# Surrogate-model predictions (not first-principles results)

We ran ML-r²SCAN+rVV10 with HSE06 band edges on RuAl (100) on NiSi3P4 (100), coincidence cell 2 (remark: this method failed a lab check) and found that its n-SBH is 0.48 eV. We ran ML-r²SCAN on the Zr-Fe-Pd-Rh compound Zr6Fe8PdRh10 (R-3m) and found that its shear modulus G is 71 GPa. When the sodium niobium oxide Na2Nb4O11 (R-3c) is calculated with ML-r²SCAN, the hole effective mass is 3.15 m0. When the interface of Al0.6875Ga0.3125As0.1875Sb0.8125 with In0.875Al0.125As0.25P0.75, pseudomorphic on InAs(001) is calculated with ML-HSE06 + spin-orbit coupling (remark: this method failed a lab check), the conduction-band offset (In0.875Al0.125As0.25P0.75 minus Al0.6875Ga0.3125As0.1875Sb0.8125) is -0.85 eV.